# Machine-learning estimates for materials that may not exist (not simulated directly)

InAlP2 (001) with a ZrN overlayer | ML-r2SCAN meta-GGA | energy per unit interface area: 1.23 J/m^2
W2Sb2O11 [#155] | ML-r2SCAN meta-GGA | optical dielectric constant calculated with r2SCAN: 3.63
amorphous Si69Y31 oxynitride with 9% N | ML-r2SCAN meta-GGA (remark: a learned potential made the glass) | static dielectric constant: 8.4
Al0.36Ta0.35Si0.29Ox glass | ML-r2SCAN meta-GGA (remark: a learned potential made the glass) | energy of formation (E_form): -2.98 eV/atom
Hg3CrMo2B6As12 [#189] | ML-HSE06 hybrid DFT | E_f: -0.06 eV/atom
Ra3Ru2O7 [I4/mmm], (001) surface | an ML model of the study of adsorption in HSE06 (starting from r2SCAN's structures) | HSE06 adsorption energy of OH: 0.92 eV
PtCo5La12 [#12] | ML-r2SCAN meta-GGA | shear elastic modulus: 9.0 GPa
Pt4LaSb2 [#136], (3 1 0) surface | ML-r2SCAN meta-GGA | work function Φ: 4.16 eV
CaTe2 [Pnnm] | ML-r2SCAN meta-GGA | bulk modulus B: 32.2 GPa
TcMg2Ca3 [#65] | ML-r2SCAN+rVV10 | estimated energy gap: 0.00 eV
CdEr2S4 [#227], antisite S on the Cd sublattice | ML-r2SCAN with HSE06 band edges (remark: further charges may be stable; 4f levels left out) | transition level ε(+/0) measured from the VBM: 0.60 eV
Sc2Nb [#180], (10-11) surface | ML-DFT (PBEsol) | work function Φ: 3.40 eV